Approximate values from a learned model for known or invented materials (not first-principles results):

Compound  Space group  Functional  Stiffness matrix element C11 [GPa]
InTiAsO6  P-31c  ML-r2SCAN+U  356
Y₆GeAs₂S₃  #12  ML-r2SCAN+rVV10  173
AgZnO2  Cmmm  ML-r2SCAN  208
ZrMg₂In  #63  ML-r2SCAN  114
Ti₃GeC  #63  ML-r2SCAN  286
Sr₂Co₃W₂O₂₆F₆  #14  ML-r2SCAN+U  70
Zn₅CdCuSb₂Te₆  #2  ML-r2SCAN+rVV10  78
V2P2Te7  Ama2  ML-r2SCAN+U  53